Surrogate-model predictions

Within ML-predicted r2SCAN+rVV10, P213 ZrOS(110) on Pm-3m KMgF3(110) is found to have an interface separation energy of 1.13 J/m².
P21/c MoO2(100) on R-3m KTbS2(10-14) was studied in ML-predicted r2SCAN+rVV10 (remark: this method failed a lab check: work of separation), where its interface separation energy equals 0.89 J/m².
the cubic CsCl(100)/cubic ZnGa₂O₄(100) interface was studied in ML-predicted r2SCAN+rVV10, where its interface separation energy equals 1.04 J/m².
Within ML-predicted r2SCAN+rVV10, R-3m NaYS2(0001) on P-3m1 AgScSe2(0001) is found to have an interface separation energy of 1.41 J/m².
the fcc Ni(111)/hexagonal LaZn₅(0001) interface was studied in ML-predicted r2SCAN+rVV10, where its interface separation energy equals 3.45 J/m².
the fcc Al(100)/perovskite Ti₃AlC(111) interface was studied in ML-predicted r2SCAN+rVV10, where its interface separation energy equals 3.26 J/m².
Within ML-predicted r2SCAN+rVV10, the trigonal BaMg₂P₂(0001)/trigonal Ge₂Sb₂Te₅(0001) interface is found to have an interface separation energy of 0.56 J/m².
the α-Pt₂Si(101)/cubic YP(100) interface was studied in ML-predicted r2SCAN+rVV10, where its interface separation energy equals 1.91 J/m².